ML estimates for materials that may not exist:

Calculations on the (211) surface of Ge11S14 (space group Amm2) with ML-r²SCAN+rVV10 yield an ionization potential of 5.53 eV.